Predictions of a model fitted to DFT for materials that may not exist (not simulated directly)

an ML model of the study of a defect (r2SCAN, against HSE06's band edges) run on BaCa3Ti4O12 (P4/mmm, tetragonal), interstitial O (O_i) (remark: further charges may be stable) finished: defect's formation energy in mid-gap, under the growth that favours it = 2.41 eV
ML-r²SCAN run on LaRhSi (P4/nmm), neutral Si vacancy, Si-rich finished: formation energy = 3.21 eV
ML-r2SCAN+D3 run on amorphous Sb3Al4S93 (remark: a learned potential made the glass) finished: predicted gap without tail states = 2.21 eV
ML-HSE run on TlFeW2O8 (P-3m1, trigonal) finished: predicted band gap = 3.87 eV
ML-r2SCAN+rVV10 run on Ir(111) on YVO4(110) (zircon structure) (remark: this method failed a lab check) finished: work of separation = 0.96 J/m²
ML-r2SCAN+rVV10 run on melt-quenched amorphous As11Te45Sb44 (remark: a learned potential made the glass) finished: Young's modulus = 22.6 GPa
ML-r2SCAN with HSE06 band edges run on ZrF4 (P21/c, monoclinic), Au at the Zr position (Au_Zr) (remark: further charges may be stable) finished: transition level above valence band (0/-1) = 3.21 eV
ML-r²SCAN run on amorphous SiO2/HfO2 gate stack with 75% Ac–25% Y oxide dipole layer (remark: a learned potential made the glass; this method failed a lab check; the HfO2 is largely crystalline) finished: threshold shift = -0.562 V
ML-r2SCAN+rVV10 run on double-layer ThNI (remark: this method failed a lab check) finished: work of separation = 0.277 J/m²
ML-r²SCAN run on Ba2Y2Ge4O13 (C2/c, monoclinic) finished: predicted band gap = 4.39 eV
ML-r²SCAN run on AgZn3(30-31) slab (P63/mmc, hexagonal) finished: surface energy = 0.92 J/m²
ML-HSE run on CaSnAs2 (I-42d), interstitial Ca (remark: further charges may be stable) finished: transition level above valence band (+1/0) = 1.23 eV
ML-r²SCAN run on Sc (I41/amd), dilute Cu solute finished: heat of solution from its element = 0.13 eV
ML-r²SCAN run on Sc2Rh3Zn (P-4) finished: bulk modulus = 157 GPa
ML-r2SCANh run on Ba5Sr5Si4N12 (Imm2) finished: formation energy = -1.13 eV per atom
ML-r2SCAN, quasi-harmonic to first order run on CsGa(SeO4)2 (R-3, rhombohedral) finished: mean linear thermal expansion at 300 K by r2SCAN = 17.2 10⁻⁶/K
ML-r2SCAN+rVV10 run on orthorhombic LaGaO3 (110)/tetragonal Ca4Sb2O (001) interface (remark: this method failed a lab check) finished: work of separation = 1.03 J/m²
ML-HSE06+SOC run on In0.625Al0.3125Ga0.0625As0.75P0.25/ZnS0.625Te0.375 on InP(001) (remark: this method failed a lab check) finished: electron barrier from the first layer into the second = 0.36 eV
ML-HSE run on Pb3Zr12O10 (Fm-3m, cubic) finished: predicted band gap = 0.00 eV
ML-r²SCAN run on CdZn2Te3 (Imm2), temperature: 300 finished: mean lattice thermal conductivity with one isotope of each element at 300 K by the Boltzmann equation in r2SCAN = 7.3 W/(m K)
ML-GGA-PBEsol run on Ge6N5(1 1 -1) slab (C2/m, monoclinic) finished: work function = 4.74 eV
ML-r²SCAN run on amorphous ZrO2/crystalline Ti3NbC4 interface, with 4.5 O/nm² at the interface (remark: a learned potential made the glass) finished: unrelaxed work of separation = 3.94 J/m²
ML-r2SCAN+rVV10 with HSE06 band edges run on CuZn(110) on CeO2(110) (fluorite structure) finished: electron barrier = 0.89 eV
ML-r2SCAN+rVV10 run on melt-quenched amorphous 44.9In2O3–31.9BaO–23.2SiO2 (mol%) (remark: a learned potential made the glass) finished: density = 5.81 g/cm³
ML-HSE run on In3GaSe6 (I41/a) finished: electronic permittivity = 6.92
ML-r²SCAN run on Au8Si3 (Ibam) finished: formation energy = 0.04 eV per atom
ML-r²SCAN run on PbSnO3 (P63/mmc), neutral O vacancy, O-rich finished: formation energy = 3.65 eV
ML-r²SCAN run on NaSbOSe(1 0 1) slab (P1, triclinic) finished: ionization potential = 4.80 eV
an ML model of a dielectric-dependent hybrid+SOC run on junction between KxAg1−xTaO3 (x = 0.5) and BaTiO3, strained to YSc0.25In0.75O3 (001) (remark: this method failed a lab check) finished: electron barrier from the first layer into the second = -0.29 eV
an ML model of a dielectric-dependent hybrid+SOC run on junction between β-AlxIn1−xGaO3 (x = 0.75) and β-Al1.25In0.25Ga0.5O3, strained to β-Al0.25In0.25Ga1.5O3 (010) (remark: this method failed a lab check) finished: electron barrier from the first layer into the second = 0.22 eV
ML-r²SCAN run on amorphous Al2O3/largely disordered Tl interface (remark: a learned potential made the glass; this method failed a lab check) finished: effective work function = 3.75 eV
ML-r2SCAN+rVV10 run on melt-quenched amorphous Sb35Ga15Te50 (remark: a learned potential made the glass) finished: formation energy = -0.08 eV/atom